{"formula": "Ag2MgSiS4", "sg": "I-42m", "case": "temperature: 300", "xc": "ML-r2SCAN+rVV10", "mean lattice thermal conductivity with one isotope of each element at 300 K by the Boltzmann equation in r2SCAN [W/(m K)]": 1.0}